InZr6Lu3O2F24 (space group P2_1/m) was studied in ML-HSE06, where its high-frequency dielectric constant equals 3.02.

Ga4Mg7Ca3 (space group C2/m) was studied in ML-r²SCAN, where its bulk modulus B0 equals 42.8 GPa.